Output of a DFT surrogate for known or invented materials (not first-principles results):

Calculations on Cu(111)/Mo-terminated MoB2(0001) with ML-r2SCAN+rVV10 (remark: this method failed a lab check) yield a work of separation (WoS) of 4.10 J/m^2. With ML-r²SCAN, we obtain for SnCo3Si (R-3m) a shear modulus μ of 79 GPa. Calculations on Tb5SbS5 (C2/m) with ML-r2SCAN+rVV10 yield a formation energy from the elements of -2.17 eV per atom. Calculations on C on O's site in Ca3WO6 (R-3) with ML-r2SCAN with HSE06 band edges (remark: further charges may be stable) yield a (0/-) level relative to the valence band maximum of 3.19 eV. With ML-r²SCAN, we obtain for AlZnBa (Cmcm) a formation energy from the elements of -0.26 eV per atom. Calculations on non-crystalline Zr0.47Hf0.33Si0.2O1.714N0.19 with ML-r2SCAN+rVV10 (remark: a learned potential made the glass) yield a density ρ of 6.27 g/cm3. Calculations on a NiAs contact to ZnSe(001) with ML-r²SCAN yield an interfacial energy of 1.05 J/m^2. Calculations on Lu2Pa2O7 (Fd-3m) with ML-r²SCAN yield a B_0 of 185 GPa. With ML-r2SCAN+rVV10, we obtain for amorphous Cu76Mg24 oxide (remark: a learned potential made the glass) a density ρ of 4.98 g/cm3. With ML-r²SCAN, we obtain for non-crystalline (Lu2O3)0.37(SiO2)0.519(K2O)0.111 (remark: a learned potential made the glass) a static dielectric constant of 9.9. Calculations on a PtSi/a-HfO2 stack with ML-r²SCAN (remark: a learned potential made the glass; this method failed a lab check) yield a metal gate effective work function of 4.15 eV. With ML-r2SCAN+rVV10, we obtain for a Pd(111) contact to SnSe2 monolayer an energy per unit area to separate the interface into unrelaxed slabs of 2.02 J/m^2. Calculations on Imma Zn2SnO4(010) [spinel (110)] on Pcca BiGaO3(100) with ML-r2SCAN+rVV10 with HSE06 band edges yield a VBM of Zn2SnO4 relative to BiGaO3 of -0.35 eV. With ML-r²SCAN, we obtain for non-crystalline Si0.56Sc0.31La0.13O1.145N0.423 (remark: a learned potential made the glass) a predicted E_g (with band tails) of 3.27 eV. With ML-r2SCAN+rVV10 with HSE06 band edges, we obtain for F substituting for S in aluminum thiophosphate (P-42c) (remark: further charges may be stable) a (+/0) level relative to the valence band maximum of 0.85 eV. With ML-r2SCAN+rVV10, we obtain for Cd4TeS3(01-11) (P3m1) (from the bulk band edges) an ionization potential (IP) of 5.19 eV.